* P63/mmc SrIn2P2(0001) on C2/c SrAl4O7(100): ML-r2SCAN+rVV10 with HSE06 band edges Ev(SrIn₂P₂) - Ev(SrAl₄O₇) 3.47 eV
* Pa-3 MgTe2(100) on C2/m Ga2O3(100): ML-r2SCAN+rVV10 with HSE06 band edges Ev(MgTe₂) - Ev(Ga₂O₃) 2.86 eV
* BAs(110) [F4̄3m] on top of BeO(112̄0) [P6₃mc]: ML-r2SCAN+rVV10 with HSE06 band edges Ev(BAs) - Ev(BeO) 4.32 eV
* SrBi₂O₄(100) [C2/m] on top of Ge₂Sb₂Te₅(0001) [P3̄m1]: ML-r2SCAN+rVV10 with HSE06 band edges Ev(SrBi₂O₄) - Ev(Ge₂Sb₂Te₅) -0.97 eV
* SrN₂O₆(100) [Pa3̄] on top of Zn₂PN₃(100) [Cmc2₁]: ML-r2SCAN+rVV10 with HSE06 band edges Ev(SrN₂O₆) - Ev(Zn₂PN₃) -3.54 eV
* RbPrSe₂(0001) [R3̄m] on top of Ca₄Bi₂O(001) [I4/mmm]: ML-r2SCAN+rVV10 with HSE06 band edges (remark: 4f levels left out) Ev(RbPrSe₂) - Ev(Ca₄Bi₂O) 0.63 eV
* ZnGa₂S₄(100) [I4̄] on top of Al₂O₃(112̄3) [R3̄c]: ML-r2SCAN+rVV10 with HSE06 band edges Ev(ZnGa₂S₄) - Ev(Al₂O₃) -0.13 eV
* InSe(0001) [R3m] on top of SrGeO₃(101̄) [C2/c]: ML-r2SCAN+rVV10 with HSE06 band edges Ev(InSe) - Ev(SrGeO₃) 2.51 eV
* BaSnF₆(101̄0) [R3̄] on top of AgInO₂(112̄0) [R3̄m]: ML-r2SCAN+rVV10 with HSE06 band edges Ev(BaSnF₆) - Ev(AgInO₂) -4.88 eV
* F-43m AlP(100) on R-3m GeSb2Te4(0001): ML-r2SCAN+rVV10 with HSE06 band edges Ev(AlP) - Ev(GeSb₂Te₄) -0.52 eV
* MgO(100) [Fm3̄m] on top of Sb₂Se₃(100) [Pnma], coincidence cell 2: ML-r2SCAN+rVV10 with HSE06 band edges Ev(MgO) - Ev(Sb₂Se₃) -0.97 eV
* F-43m GaSb(111)A on P4/nmm SnO(001): ML-r2SCAN+rVV10 with HSE06 band edges Ev(GaSb) - Ev(SnO) 0.38 eV
* Fddd RuAl2(001) on R-3m Al4C3(0001): ML-r2SCAN+rVV10 with HSE06 band edges Ev(RuAl₂) - Ev(Al₄C₃) 1.56 eV
* P-3m1 La2O2Se(01-11) on Pm-3m BaSnO3(110): ML-r2SCAN+rVV10 with HSE06 band edges Ev(La₂O₂Se) - Ev(BaSnO₃) 2.29 eV
* TiPtGe(100) [F4̄3m] on top of CdS(100) [F4̄3m]: ML-r2SCAN+rVV10 with HSE06 band edges Ev(TiPtGe) - Ev(CdS) 1.33 eV
* Al₂O₃(0001) [R3̄c] on top of RbErS₂(0001) [R3̄m]: ML-r2SCAN+rVV10 with HSE06 band edges (remark: 4f levels left out) Ev(Al₂O₃) - Ev(RbErS₂) -3.15 eV
* CuGaS₂(110) [I4̄2d] on top of Cu₂O(110) [Pn3̄m]: ML-r2SCAN+rVV10 with HSE06 band edges Ev(CuGaS₂) - Ev(Cu₂O) -0.20 eV
* Ag₂O₃(010) [Fdd2] on top of YN(100) [Fm3̄m]: ML-r2SCAN+rVV10 with HSE06 band edges Ev(Ag₂O₃) - Ev(YN) -1.06 eV
* SrZrN₂(101̄4) [R3̄m] on top of CdTe(110) [F4̄3m]: ML-r2SCAN+rVV10 with HSE06 band edges Ev(SrZrN₂) - Ev(CdTe) 0.27 eV
* Zn₃Mo₂O₉(102̄) [P2₁/m] on top of Rb₂SnCl₆(111) [Fm3̄m]: ML-r2SCAN+rVV10 with HSE06 band edges Ev(Zn₃Mo₂O₉) - Ev(Rb₂SnCl₆) 0.95 eV
* Fm-3m Li2S(111) on P63/mmc CaIn2P2(0001): ML-r2SCAN+rVV10 with HSE06 band edges Ev(Li₂S) - Ev(CaIn₂P₂) -2.61 eV
* SiO₂(101̄0) [P3₂21] on top of BaSnO₃(100) [Pm3̄m]: ML-r2SCAN+rVV10 with HSE06 band edges Ev(SiO₂) - Ev(BaSnO₃) -1.12 eV
* Fm-3m RbCl(110) on R-3m SrUO4(01-12), fit 3: ML-r2SCAN+rVV10 with HSE06 band edges Ev(RbCl) - Ev(SrUO₄) -0.65 eV
* YF₃(111) [Pnma] on top of Tl₂BeF₄(100) [Pnma]: ML-r2SCAN+rVV10 with HSE06 band edges Ev(YF₃) - Ev(Tl₂BeF₄) -2.76 eV